Surrogate-model predictions

ML-estimated HSE06 gives Ge atom at an interstitial site in charge state 0 in ZnSe [F-43m] (zinc-blende) a long-range migration barrier of 0.61 eV.